Surrogate-model predictions

Pb(001)/α-cristobalite-type SiO2(001) interface; ML-estimated r2SCAN+rVV10 (remark: this method failed a lab check: a work of adhesion's change between two substrates); reversible work per unit area to separate the interface into two free surfaces: 0.8 J/m^2
P42/n Zr3Si(110) on Fd-3m HfW2(110); ML-estimated r2SCAN+rVV10; work per unit area to separate the interface into two free surfaces: 5.08 J/m^2
P63/mcm Hf5Si3(0001) on P63/mmc BaAgP(0001); ML-estimated r2SCAN+rVV10 (remark: this method failed a lab check: work of separation); work per unit area to separate the interface into two free surfaces: 2.18 J/m^2
CsF(100) [Fm-3m] with a SrTe(100) [Fm-3m] overlayer; ML-estimated r2SCAN+rVV10; work per unit area to separate the interface into two free surfaces: 0.45 J/m^2
MgF2(110) [P4_2/mnm] with a ScVO4(101) [I4_1/amd] overlayer; ML-estimated r2SCAN+rVV10; work per unit area to separate the interface into two free surfaces: 0.73 J/m^2
Pd20Te7(11-20) [R-3] with a LiTl(110) [Pm-3m] overlayer; ML-estimated r2SCAN+rVV10; work per unit area to separate the interface into two free surfaces: 1.88 J/m^2
Fm-3m HoTe(100) on Pm-3m Ti3InN(100); ML-estimated r2SCAN+rVV10; work per unit area to separate the interface into two free surfaces: 2.15 J/m^2
MgF2(100) [P4_2/mnm] with a CaNb2O4(100) [Pbcm] overlayer; ML-estimated r2SCAN+rVV10; work per unit area to separate the interface into two free surfaces: 0.64 J/m^2
Al(111) on V2C(110) (ζ-Fe2N structure); ML-estimated r2SCAN+rVV10 (remark: this method has passed no lab check, and failed one on pairs that react); reversible work per unit area to separate the interface into two free surfaces: 3.86 J/m^2
P42/mnm MoO2(100) on Cmc21 MoP2(010); ML-estimated r2SCAN+rVV10; work per unit area to separate the interface into two free surfaces: 1.37 J/m^2
CdCN2(11-20) [R-3m] with a CdP2(110) [Pna2_1] overlayer; ML-estimated r2SCAN+rVV10; work per unit area to separate the interface into two free surfaces: 0.96 J/m^2
Li2Te(111) [Fm-3m] with a Ni2B(101) [I4/mcm] overlayer; ML-estimated r2SCAN+rVV10 (remark: this method failed a lab check: work of separation); work per unit area to separate the interface into two free surfaces: 1.21 J/m^2
LiI(110) [Fm-3m] with a SmRh(111) [Pm-3m] overlayer; ML-estimated r2SCAN+rVV10 (remark: this method failed a lab check: work of separation); work per unit area to separate the interface into two free surfaces: 0.78 J/m^2
Fm-3m K2O(111) on Fd-3m Si(100); ML-estimated r2SCAN+rVV10; work per unit area to separate the interface into two free surfaces: 1.66 J/m^2
Ba3GeO(010) [Pnma] with an Ag2ZnSnS4(001) [I-42m] overlayer; ML-estimated r2SCAN+rVV10; work per unit area to separate the interface into two free surfaces: 1.06 J/m^2
Sr4As2O(001) [I4/mmm] with a Cu2CdSnS4(001) [I-42m] overlayer; ML-estimated r2SCAN+rVV10; work per unit area to separate the interface into two free surfaces: 0.95 J/m^2
ZrOS(110) [P2_13] with a Pt(110) [Fm-3m] overlayer; ML-estimated r2SCAN+rVV10 (remark: this method failed a lab check: work of separation); work per unit area to separate the interface into two free surfaces: 2.03 J/m^2
KF(100) [Fm-3m] with a NdMg2(100) [Fd-3m] overlayer; ML-estimated r2SCAN+rVV10 (remark: this method failed a lab check: work of separation); work per unit area to separate the interface into two free surfaces: 0.52 J/m^2
NdSe2(100) [P2_1/c] with a LiC(112) [Immm] overlayer; ML-estimated r2SCAN+rVV10; work per unit area to separate the interface into two free surfaces: 0.63 J/m^2
RbO(011) [Immm] with a Ba3As2O8(01-12) [R-3m] overlayer; ML-estimated r2SCAN+rVV10; work per unit area to separate the interface into two free surfaces: 0.6 J/m^2
Xe(110) [Fm-3m] with a Ta(100) [Im-3m] overlayer; ML-estimated r2SCAN+rVV10 (remark: this method failed a lab check: work of separation); work per unit area to separate the interface into two free surfaces: 0.21 J/m^2
Ibam V6Si5(110) on I4/mcm CuAl2(110); ML-estimated r2SCAN+rVV10; work per unit area to separate the interface into two free surfaces: 2.86 J/m^2
CdSe(11-20) [P6_3mc] with a Mn2Au(001) [I4/mmm] overlayer; ML-estimated r2SCAN+rVV10 (remark: this method failed a lab check: work of separation); work per unit area to separate the interface into two free surfaces: 1.42 J/m^2
Pt(111)/CaSnO3(001) interface; ML-estimated r2SCAN+rVV10 (remark: this method failed a lab check: a work of adhesion's change between two substrates); reversible work per unit area to separate the interface into two free surfaces: 1.64 J/m^2
Cu2GeS3(010) [Cc] with a HfW2(110) [Fd-3m] overlayer; ML-estimated r2SCAN+rVV10 (remark: this method failed a lab check: work of separation); work per unit area to separate the interface into two free surfaces: 3.75 J/m^2
Sr2In2O5(100) [Ima2] with a Pt(100) [Fm-3m] overlayer; ML-estimated r2SCAN+rVV10 (remark: this method failed a lab check: work of separation); work per unit area to separate the interface into two free surfaces: 2.14 J/m^2
TeO2(100) [P4_12_12] with an Y2BiO2(101) [I4/mmm] overlayer; ML-estimated r2SCAN+rVV10 (remark: this method failed a lab check: work of separation); work per unit area to separate the interface into two free surfaces: 1.4 J/m^2
Ta(110)/Nb2C(01−11) interface; ML-estimated r2SCAN+rVV10 (remark: this method has passed no lab check, and failed one on pairs that react); reversible work per unit area to separate the interface into two free surfaces: 4.43 J/m^2
BiVO4(010) [Pbcn] with a Rb2PtC2(10-10) [P-3m1] overlayer; ML-estimated r2SCAN+rVV10; work per unit area to separate the interface into two free surfaces: 0.6 J/m^2
RuP2(010) [Pnnm] with a TiSi(110) [Pnma] overlayer; ML-estimated r2SCAN+rVV10 (remark: this method failed a lab check: work of separation); work per unit area to separate the interface into two free surfaces: 2.63 J/m^2
Ti2GaN(0001) [P6_3/mmc] with a TaO2(110) [P4_2/mnm] overlayer; ML-estimated r2SCAN+rVV10; work per unit area to separate the interface into two free surfaces: 3.69 J/m^2
MgSiAs2(100) [I-42d] with a PdGe(011) [Pnma] overlayer; ML-estimated r2SCAN+rVV10 (remark: this method failed a lab check: work of separation); work per unit area to separate the interface into two free surfaces: 1.52 J/m^2